Output of a DFT surrogate for known or invented materials (not calculations)

| crystal | space group | case | method | result |
|---|---|---|---|---|
| (110) ZrSi surface | I4_1/amd, tetragonal | - | ML-DFT (r2SCAN) | work function 4.06 eV |
| Bi5Al2O12 | C2/m, monoclinic | neutral vacant oxygen site (VO), O-rich chemical potentials | ML-DFT (PBEsol) | defect formation energy -0.22 eV |
| LaTaO3 | Pnma | La and Ta on each other's sites, charge: 0 | ML-r2SCAN+U | energy to exchange two nearby atoms 4.73 eV |
| Ti3WGa2 | P4/mmm, tetragonal | - | ML-DFT (r2SCAN) | energy of formation -0.37 eV per atom |